# ML estimates for materials that may not exist

ML-DFT (r2SCAN) run on Ca2MgBi2 (Cmc2_1) finished: Poisson ratio = 0.25
ML-r²SCAN + SOC run on LiPa2UO8 (F222) finished: valence spin splitting coefficient α = 0.102 eV Å